Estimated by a model fitted to DFT

formula, functional, remark, work of separation [J/m²]
I4/mmm XeF2(101) on Pa-3 PtAs2(110), ML-estimated r2SCAN+rVV10, -, 0.69
Chevrel-phase Mo₃Te₄(10-11)/chalcopyrite CuBS₂(101) interface, ML-estimated r2SCAN+rVV10, this method failed a lab check: work of separation, 0.74
rock-salt ThP(100)/hexagonal Cd(0001) interface, ML-estimated r2SCAN+rVV10, -, 1.14
B₂₇-TiB(101)/bcc K(110) interface, ML-estimated r2SCAN+rVV10, -, 1.13
orthorhombic MoP₂(010)/orthorhombic MgSiN₂(100) interface, ML-estimated r2SCAN+rVV10, this method failed a lab check: work of separation, 1.72
rhombohedral Ba₃Nb₂O₈(01-12)/rhombohedral SmSI(0001) interface, ML-estimated r2SCAN+rVV10, -, 0.3
cubic NiAl(110)/cubic AuZn(111) interface, ML-estimated r2SCAN+rVV10, -, 2.58
Fm-3m TaN(100) on Pm-3m HfIr3(100), ML-estimated r2SCAN+rVV10, -, 4.6
cubic Ta₃Al₂C(100)/cubic LaNi₂(100) interface, ML-estimated r2SCAN+rVV10, -, 3.85
orthorhombic NiSi(001)/trigonal CaMg₂As₂(10-11) interface, ML-estimated r2SCAN+rVV10, this method failed a lab check: work of separation, 1.23
Rh(111)/YB₂(10−11) interface, ML-estimated r2SCAN+rVV10, "this method has passed no lab check, and failed one on pairs that react", 4.25
tetragonal NbPd₃(001)/orthorhombic Pd₃Te₂(021) interface, ML-estimated r2SCAN+rVV10, -, 3.53
rhombohedral PdCoO₂(01-15)/rhombohedral AlF₃(10-14) interface, ML-estimated r2SCAN+rVV10, this method failed a lab check: work of separation, 0.84
cubic Laves phase HfMo₂(111)/rutile IrO₂(101) interface, ML-estimated r2SCAN+rVV10, -, 5.85
rhombohedral Ni₃C(01-12)/orthorhombic NiSi(001) interface, ML-estimated r2SCAN+rVV10, -, 4.18
orthorhombic Ba₂PdF₆(100)/half-Heusler LiAlSi(110) interface, ML-estimated r2SCAN+rVV10, -, 1.49